Task: estimate the ML-r2SCAN meta-GGA result for Al3MgPTe4 (P1).
Answer: estimated bandgap 2.23 eV